Estimates from a network trained on simulations for real and hypothetical materials (not calculations).

Crystal, Space group, System, Functional, Remark, Result
a-Nb₀.₅₄B₀.₂₉Hf₀.₁₇O₂.₁₂, -, -, ML-r2SCAN+rVV10, a learned potential made the glass, Young's modulus 69 GPa
ML MoSe₂/TiN(100), -, -, ML-r2SCAN+rVV10 with HSE06 band edges, this method failed a lab check, Schottky barrier to the conduction band 0.21 eV
Sr(N₃)₂ (strontium diazide), Fddd, -, ML-DFT-HSE06, -, electronic part of the relative permittivity (εel) 2.78
LiAu5Si, P4/mmm, -, ML-DFT-r2SCAN, -, bulk modulus 120 GPa
Al₂VCoSi₃Rh₅, P4/mmm, -, ML-DFT-r2SCAN, -, plasma energy 2.86 eV
InGa2As3, Cmc21, Si on Ga's site, "an ML model of the study of a defect (r2SCAN+rVV10, against HSE06's band edges)", further charges may be stable, "E_form (mid-gap Fermi level, growth conditions favoring the defect) 0.16 eV"
Ca₆Hf₇N₁₄, R3̄, (31̄2̄4) surface, ML-DFT-r2SCAN, -, workfunction 3.52 eV
I4̄2d CuGaS₂(101) covered by Fm3̄m Rh(100), -, -, ML-r2SCAN+rVV10 with HSE06 band edges, this method failed a lab check, Schottky barrier to the conduction band 1.25 eV